# Estimates from a network trained on simulations for known or invented materials

Within ML-r²SCAN+rVV10, C14H20N2O3 (C2) is found to have a hole mass of 10 m_e. Within ML-DFT-r2SCAN, crystalline Mg3AlN4 on amorphous HfO2 with 7 O/nm² between them (remark: a learned potential made the glass) is found to have a unrelaxed work of separation of 3.7 J/m². W2CoFeCa4O12 (P2_1/c) was studied in ML-r²SCAN+U (remark: without LO-TO splitting), where its highest zone-center phonon frequency equals 810 cm-1. In3AlSrO7 (Cmme) was studied in ML-DFT-r2SCAN (remark: without LO-TO splitting), where its highest zone-center phonon frequency equals 823 cm-1. the trigonal Ni2In3 (0001)/TiO2 (101) (P4_2/mnm) interface was studied in ML-r²SCAN+rVV10 (remark: this method failed a lab check), where its work of separation equals 0.9 J/m². Within ML-r²SCAN+rVV10, ZnTlCsS2 (Cmme) is found to have a hole mass of 0.9 m_e. Within ML-DFT-r2SCAN, Ge-Si-La glass (38 at.% Si and 24 at.% La, balance Ge) (remark: a learned potential made the glass) is found to have a formation energy of -0.3 eV/atom. Within ML-r²SCAN with HSE06's shift, Zr-Ti-O glass (cation ratio Zr:Ti = 82:18) (remark: a learned potential made the glass; this method failed a lab check) is found to have an estimated Tauc gap of 4.4 eV. Within ML-DFT-r2SCAN, Tl6Ge3Te4Se5 (P-43n) is found to have an electronic permittivity of 10. Ga2Mg5RaO8 (P-1) was studied in ML-DFT-r2SCAN, where its mean electron effective mass equals 0.8 m_e. Within ML-DFT-r2SCAN, a (210)-oriented surface of NbMn4N4 (P-42m) is found to have a surface energy of 1.5 J/m2. Neutral V_{Sc} in Sc13Ge8As8 (R-3c) (in the scandium-rich limit) was studied in ML-DFT-r2SCAN, where its formation energy equals 3.6 eV. ReLiKF6 (P-31c) was studied in ML-DFT-HSE06, where its estimated band gap equals 4.3 eV. AgCuSe2 (P21/c) was studied in ML-r²SCAN+rVV10, where its formation energy equals -0.1 eV/atom. Within ML-DFT-r2SCAN, a (01-18)-oriented surface of ZrHfAs2 (R-3m) is found to have a work function of 3.7 eV. BaHgSnS4 (Ama2) was studied in ML-DFT-HSE06, where its electronic permittivity equals 5.1. Within ML-DFT-r2SCAN, Pd5In2Al3Sc10 (P-43m) is found to have a plasma frequency of 2.3 eV. Within ML-DFT-HSE06, Mg4Y2C3Se (P6_3/mmc) is found to have a formation energy of -0.4 eV/atom. Within ML-r²SCAN+rVV10, the AuCu3-type TmIn3 (111)/cubic C (110) interface (remark: this method failed a lab check) is found to have a work of separation of 3.0 J/m². SiBKON glass (26.3 at.% Si, 10.3 at.% B, 8 at.% K, 22.2 at.% O and 33.2 at.% N) was studied in ML-DFT-r2SCAN (remark: a learned potential made the glass), where its static dielectric constant equals 6.8. Sn3P4 (Pna2_1) was studied in ML-DFT-r2SCAN, where its shear modulus equals 30 GPa. A (0001)-oriented surface of AlY9Ge3S21 (R3) was studied in ML-RPBE, where its adsorption energy of OH by RPBE equals 0.2 eV. ReSi23O48 (C2) was studied in ML-DFT-HSE06, where its estimated band gap equals 2.6 eV. Ni2HfB2 (C2/c) was studied in ML-DFT-r2SCAN, where its plasma frequency equals 3.6 eV.